Machine-learning estimates, not calculations

Q: What does ML-HSE06 give for Ga at an interstitial site next to an extra Be atom between lattice sites in β-Ga2O3 (C2/m) (remark: shallow levels aren't counted)?
A: The energy of the +5/+3 transition below the conduction band bottom is 1.31 eV.

Q: What does ML-HSE06 give for a complex of Zn at a Cu site and interstitial K in cuprite Cu2O?
A: The equilibrium binding energy at the valence band's top is -0.37 eV.

Q: What does ML-estimated HSE06 give for the H_i-Li_i pair in β-Si3N4?
A: The charge-conserving binding energy for H_i(+1) + Li_i(+1) → H_i–Li_i(+2) is -0.59 eV.

Q: What does ML-HSE06 give for Mn on Al's site next to a vacancy of Al in α-Al2O3?
A: The complex binding energy, Mn_Al(+1) + v_Al(+1) → Mn_Al–v_Al(+2) is 0.73 eV.

Q: What does ML-predicted HSE06 give for the nearest-neighbour configuration of the K_Sn substitutional defect and Zr at a site normally held by Sn in alpha-SnO (P4/nmm)?
A: The stabilization energy of the pair in K_Sn(-1) + Zr_Sn(0) + h⁺ → K_Sn–Zr_Sn(0) is 0.13 eV.

Task: estimate the surrogate HSE06 result for the first-neighbour pair formed by Bi at a site normally held by Ge and the N_i defect in germanium.
Answer: energy gain upon Bi_Ge(+1) + N_i(0) → Bi_Ge–N_i(+1) 0.35 eV

Task: estimate the surrogate HSE06 result for Na at a Ga site next to a Na atom at an interstitial site in wurtzite GaN (P63mc).
Answer: pair binding energy for a Fermi level at mid-gap 1.42 eV

Q: What does surrogate HSE06 give for H in interstitial configuration with charge -1 in ZnTe (zinc-blende)?
A: The hopping barrier for long-range diffusion is 0.85 eV.